Machine-learning estimates, not calculations

cubic Ac(100)/tetragonal SnF4(001) stack; ML-estimated r²SCAN+rVV10 (remark: this method failed a lab check: work of separation); work of separation W_sep: 6.54 J/m²
tetragonal Ta2B(001)/tetragonal ThOS(001) stack; ML-estimated r²SCAN+rVV10 (remark: this method failed a lab check: work of separation); work of separation W_sep: 2.6 J/m²
Cu3Au(111)/PbWO4(001) interface; ML-estimated r²SCAN+rVV10 (remark: this method failed a lab check: a work of adhesion's change between two substrates); work of separation W_sep: 0.74 J/m²
hexagonal Tl(10-10)/cubic Ge(100) stack; ML-estimated r²SCAN+rVV10 (remark: this method failed a lab check: work of separation); work of separation W_sep: 1.16 J/m²
tetragonal V3B2(201)/cubic Co2MnGa(110) stack; ML-estimated r²SCAN+rVV10; work of separation W_sep: 5.19 J/m²
tetragonal Nb5Si3(100)/orthorhombic VB(111) stack; ML-estimated r²SCAN+rVV10; work of separation W_sep: 4.46 J/m²
cubic Ti3AlC(100)/TiSi2(010) [Fddd] stack; ML-estimated r²SCAN+rVV10; work of separation W_sep: 3.4 J/m²
I41md NbP(101) on P42/mnm Ti2N(110); ML-estimated r²SCAN+rVV10; work of separation W_sep: 4.79 J/m²
cubic CsF(100)/cubic GaAs(100) stack; ML-estimated r²SCAN+rVV10; work of separation W_sep: 0.37 J/m²
P63/mmc Hf(10-10) on Pnma SrCaGe(001); ML-estimated r²SCAN+rVV10 (remark: this method failed a lab check: work of separation); work of separation W_sep: 1.69 J/m²
Cu(001)/WB(112) interface; ML-estimated r²SCAN+rVV10 (remark: this method has passed no lab check, and failed one on pairs that react); work of separation W_sep: 3.65 J/m²
hexagonal Zr(0001)/cubic LaRu2(100) stack; ML-estimated r²SCAN+rVV10; work of separation W_sep: 4.02 J/m²
La(001)/Ti-terminated TiB2(0001) interface; ML-estimated r²SCAN+rVV10 (remark: this method has passed no lab check, and failed one on pairs that react); work of separation W_sep: 2.63 J/m²
tetragonal Ti3Ge(110)/cubic FeNi3(110) stack; ML-estimated r²SCAN+rVV10; work of separation W_sep: 4.42 J/m²
tetragonal SrHCl(001)/cubic Cu3VSe4(100) stack; ML-estimated r²SCAN+rVV10; work of separation W_sep: 0.5 J/m²
cubic Fe4N(100)/rhombohedral Bi(0001) stack; ML-estimated r²SCAN+rVV10; work of separation W_sep: 1.76 J/m²
Pnma Co2Si(100) on Fm-3m RbBr(110); ML-estimated r²SCAN+rVV10 (remark: this method failed a lab check: work of separation); work of separation W_sep: 0.82 J/m²
cubic YPtSb(100)/tetragonal LaOBr(001) stack; ML-estimated r²SCAN+rVV10; work of separation W_sep: 0.43 J/m²
hexagonal Ti3AlC2(0001)/monoclinic MnPS3(001) stack; ML-estimated r²SCAN+rVV10 (remark: this method failed a lab check: work of separation); work of separation W_sep: 3.26 J/m²
tetragonal Ta2Ni(110)/trigonal CaCd2P2(10-11) stack; ML-estimated r²SCAN+rVV10 (remark: this method failed a lab check: work of separation); work of separation W_sep: 2.73 J/m²
hexagonal AlB2(10-12)/rhombohedral LaCuO2(01-12) stack; ML-estimated r²SCAN+rVV10 (remark: this method failed a lab check: work of separation); work of separation W_sep: 1.74 J/m²
cubic Co2MnGe(111)/orthorhombic YGe3(001) stack; ML-estimated r²SCAN+rVV10; work of separation W_sep: 3.62 J/m²
Pbca PdSe2(001) on Cmc21 Al4CO4(010); ML-estimated r²SCAN+rVV10; work of separation W_sep: 0.27 J/m²
Sr(001)/Li3PO4(010) interface; ML-estimated r²SCAN+rVV10 (remark: this method failed a lab check: a work of adhesion's change between two substrates); work of separation W_sep: 0.4 J/m²
P63/mmc K3Sb(10-10) on P21/c Ba2TiO4(010); ML-estimated r²SCAN+rVV10; work of separation W_sep: 0.76 J/m²
Fm-3m LiI(100) on Fm-3m SrF2(111); ML-estimated r²SCAN+rVV10; work of separation W_sep: 0.35 J/m²
C2/m MnPS3(001) on F-43m CuI(110); ML-estimated r²SCAN+rVV10; work of separation W_sep: 0.19 J/m²
cubic ZrMo2(100)/rhombohedral PrAlO3(01-12) stack; ML-estimated r²SCAN+rVV10 (remark: this method failed a lab check: work of separation); work of separation W_sep: 2.59 J/m²
hexagonal NbSi2(0001)/hexagonal Ti2GaN(0001) stack; ML-estimated r²SCAN+rVV10; work of separation W_sep: 4.9 J/m²
orthorhombic CaAg(010)/tetragonal BaTe3(101) stack; ML-estimated r²SCAN+rVV10 (remark: this method failed a lab check: work of separation); work of separation W_sep: 2.13 J/m²
orthorhombic CaAg(010)/hexagonal NbAu2(10-11) stack; ML-estimated r²SCAN+rVV10; work of separation W_sep: 2.13 J/m²
Fm-3m NbN(100) on P6/mmm ThIr5(10-10); ML-estimated r²SCAN+rVV10; work of separation W_sep: 3.41 J/m²